## SmAgTe$_{2}$ [P3m1]
ML-r2SCAN+rVV10 results
shear modulus: 13.2 GPa

## CeZrV$_{2}$O$_{6}$(10-11) surface [R3], from the bulk band edges
ML-HSE06 results
ionization potential: 3.66 eV

## Cu$_{5}$InO$_{4}$ [I222]
ML-r2SCAN results
bulk modulus: 87 GPa

## RaLa$_{2}$GeS$_{5}$ [I4/mcm]
ML-HSE06 results
estimated band gap: 1.70 eV

## Nb [Fm-3m], dilute Cu solute
ML-r2SCAN results
heat of solution from its element: 0.49 eV

## K12Ti12TeS29 [C2], N on S's site
ML-r2SCAN+rVV10 with HSE06 band edges results
remark: further charges may be stable
transition level above valence band (0/-1): 0.35 eV

## amorphous SiO$_{2}$/HfO$_{2}$ gate stack with 75% Po–25% B oxide dipole layer
ML-r2SCAN results
remark: a learned potential made the glass; this method failed a lab check; the HfO2 is largely crystalline
threshold shift: -0.895 V

## LaY$_{2}$Cu$_{4}$Ga$_{2}$ [C2/m]
ML-r2SCAN results
estimated band gap: 0.00 eV